A machine-learned model estimated all of the following values to approximate the stated functional; they are not calculations or measurements. Some random noise has been added.

The surrogate HSE06 value of the incremental interstitial binding energy for the B interstitial bound to a monovacancy with four Te substituted in its first shell in Si (remark: all defects neutral) is 0.9 eV.
Estimated capture energy (drop in energy on adding one neutral interstitial to the neutral cluster) for a single ZnV defect in diamond cubic silicon after capturing the Li interstitial (surrogate HSE06): 1.4 eV.
The surrogate HSE06 prediction for the neutral-interstitial binding energy of a vacancy whose nearest neighbours include three C in α-germanium after capturing S at an interstitial site is 3.8 eV.
The surrogate HSE06 prediction for the binding energy for neutral pair from neutral constituents (positive means attraction) of a platinum interstitial defect complexed with a substitutional boron impurity in silicon is 1.07 eV.
